{"compound": "amorphous Sb63Te37", "method": "ML-r²SCAN+rVV10", "remark": "a learned potential made the glass", "mean bond length [Å]": 2.907}
{"compound": "La3Cu2Ag4", "space_group": "C2/m", "method": "ML-DFT-r2SCAN", "interband ε2 (1 eV)": 42.6}
{"compound": "CdAl4Sb4Se", "space_group": "R3m", "method": "ML-DFT-r2SCAN", "largest thickness coupling k2 [%]": 0.07}
{"compound": "monoclinic ScAl3N4(010) [wurtzite (11-20)]/hexagonal beryllium oxide (11-20) interface", "method": "ML-r²SCAN+rVV10", "interface dipole [eV]": -0.56}
{"compound": "Ni5In6", "space_group": "Immm", "method": "ML-DFT-r2SCAN", "wavelength (dip in reflectance) [nm]": 495}
{"compound": "NaCl-type holmium monosulfide (100)/rhombohedral lanthanum aluminate (01-12) interface, fit 3", "method": "ML-r²SCAN+rVV10", "shortest distance across [Å]": 2.14}
{"compound": "Sn2NbO6", "space_group": "P63/mmc", "method": "ML-DFT-r2SCAN", "density [g/cm³]": 6.10}
{"compound": "Rb3SrAcZnO5", "space_group": "P-1", "method": "ML-DFT-r2SCAN", "reflectance below the gap": 0.086}
{"compound": "CaNiRhSb2", "space_group": "I-4m2", "method": "ML-DFT-r2SCAN", "lowest plasma frequency [eV]": 4.13}
{"compound": "TaCr4In", "space_group": "F-43m", "method": "ML-DFT-r2SCAN", "interband ε2 (3 eV)": 19.7}
{"compound": "Y2OAs", "space_group": "Cmcm", "method": "ML-DFT-r2SCAN", "absorption of a small sphere in water (400 to 700 nm) [μm²/μm³]": 12.1}
{"compound": "Ca2LaZn4Cu9Sn6", "space_group": "P4/nmm", "method": "ML-DFT-r2SCAN", "reflectance (633 nm) [%]": 55.1}
{"compound": "HfAl2F11", "space_group": "Pmn21", "method": "ML-r²SCAN+rVV10", "elastic constant (C33) [GPa]": 129}
{"compound": "C3H6N2O", "space_group": "I41/a", "method": "ML-DFT-r2SCAN", "highest polar longitudinal frequency [cm-1]": 3439}
{"compound": "ZnGeSe3", "space_group": "I-42d", "method": "ML-DFT-r2SCAN", "elastic constant (C11) [GPa]": 57}
{"compound": "ZnNiMnS3", "space_group": "Pmm2", "method": "ML-r²SCAN+rVV10", "resistivity times mean free path along worst axis [×10⁻¹⁶ Ω m²]": 191}
{"compound": "K2PbN2", "space_group": "P-1", "method": "ML-DFT-r2SCAN", "hole Frohlich coupling": 3.9}
{"compound": "Cs2CdP2O6Cl2", "space_group": "P1", "method": "ML-DFT-HSE06", "birefringence": 0.041}
{"compound": "ZnAl2SnO6", "space_group": "Pc", "method": "ML-r²SCAN+rVV10 shifted to the HSE06 gap", "direct absorption at 589 nm [per μm]": 0.0}
{"compound": "NbWK4", "space_group": "C2/m", "method": "ML-DFT-r2SCAN", "daylight through a 10 nm film [%]": 52.2}
{"compound": "Hf2V3Ni", "space_group": "R-3m", "method": "ML-DFT-r2SCAN", "elastic constant (C12) [GPa]": 122}
{"compound": "Ta2V3Ni2Sb2Rh", "space_group": "P-1", "method": "ML-DFT-r2SCAN", "zero point energy [meV/atom]": 33.3}
{"compound": "Cs2ScTiO3N", "space_group": "P21/m", "method": "ML-r²SCAN + spin-orbit coupling", "conduction spin splitting [meV]": 0.0}